Read every value below as a machine-learned estimate of what the stated method would give, not as a calculation or measurement. Some random noise has been added.

The surrogate r2SCAN functional places the relaxed adhesion energy (work per area to split the interface, minimized over which surface keeps the impurity) for Pt(001) bonded to monoclinic tungsten trioxide-type WO3(001) with 2.8 S atoms per square nanometre in between (remark: not checked against measurements) at 0.21 J/m2.
Our surrogate HSE06 estimate of the interstitial binding energy (relative to the existing neutral cluster and a distant neutral interstitial, positive if bound) for the dopant-decorated vacancy Ga3V in Ge after capturing a single Pt interstitial is 4.2 eV.
Question: For an extra Zn atom between lattice sites added to a vacancy with two C on neighbouring lattice sites in Ge, what is the interstitial detachment energy (cost of moving the added interstitial far from the cluster, all species neutral) in surrogate HSE06? Answer: 5.18 eV.
Surrogate r2SCAN predicts the segregation energy for O at an interstitial site at the interface between Cr and Ge(111) (remark: an idealized interface) to be -1.5 eV.
For the interface segregation energy (referenced to the dopant inside the semiconductor, negative if the best interface site attracts it) of one N atom in place of a host Ge atom where HfSi2 meets Ge(001) (remark: an idealized interface), surrogate r2SCAN yields about -3.66 eV.
Modelling the Sn_Al substitutional defect and one Co atom in an interstitial position on neighbouring sites in AlN with surrogate HSE06, one finds that the neutral complex binding energy is about 0.6 eV.
In this work, the complex binding energy (sum of the two neutral formation energies minus that of the neutral pair) for a single B adatom immediately neighbouring N substituting for Mo in monolayer MoTe2 at the surrogate HSE06 level is 2.86 eV.
According to surrogate r2SCAN+rVV10, the relaxed work of separation for an interface holding 7.7e14 atoms/cm² of F between Ag(111) and LaGaO3(010) (orthorhombic perovskite structure) (remark: this method failed a lab check: a work of adhesion's change between two substrates) equals about 2.0 J/m².
Applied to a pair of adjacent defects in Si3N4 comprising an extra Ta atom between lattice sites and Te occupying one N site, surrogate HSE06 gives the binding energy (neutral pair relative to its separate neutral parts, positive if bound) as -0.8 eV.
For reference, the surrogate r2SCAN interfacial dopant segregation energy for Zn at a site normally held by Ge at the junction of SrSi and Ge(001) (remark: an idealized interface) is -1.2 eV.
Within the surrogate r2SCAN approximation, the interfacial segregation energy (energy at the preferred interface site, taking the semiconductor interior as zero) for the F_i defect at the interface between TiAl3 (D022) and Si(001) (remark: an idealized interface) takes the value about -1.69 eV.
Based on surrogate HSE06, the pairwise binding energy for germanium containing a substitutional Ni atom and substitutional B on the Ge site as nearest neighbours (remark: all defects neutral) is estimated at -0.4 eV.
Evaluating the film-substrate work of separation (including relaxation, with the impurity remaining on the surface where it is more stable) for the W(110)-on-Hf-ended aluminium diboride-type HfB2(0001) interface carrying 3.5 atoms/nm² of Cr (remark: not checked against measurements) with surrogate r2SCAN gives 3.88 J/m².
Method: surrogate r2SCAN+rVV10; property: relaxed interfacial work of separation; structure: Cr(110) deposited over Al at a dose of 9.1e14 cm^-2 on β-silicon nitride-type Si3N4(10-10) (remark: this method failed its lab check); value: about 2.4 J/m².
System: the Zr-on-C substitution paired with a single vanadium interstitial at nearest-neighbour distance in C; functional: surrogate HSE06; pair binding strength (energy by which the neutral pair lies below its separate neutral constituents): about 3.3 eV.
The surrogate HSE06 functional places the trap binding energy (last interstitial only, all species neutral, positive if trapped) for a cluster of one Se substituted next to a vacancy in germanium after capturing Pt at an interstitial site at 3.47 eV.
With surrogate HSE06, the total neutral-cluster binding energy for the InGa3V complex in Ge is 3.0 eV.
For Mo at an interstitial site at the buried interface of amorphous Ga0.9Al0.1O1.5-covered Si(001) (remark: an idealized interface; a learned potential made the glass), the surrogate r2SCAN dopant segregation energy (positive if the dopant prefers the semiconductor interior to every interface site) is about 0.2 eV.
